# Neural-network predictions for real and hypothetical materials

Calculations on trigonal Ca17BaSb6B6O18 in P31m with ML-r2SCANh yield an estimated band gap of 2.52 eV.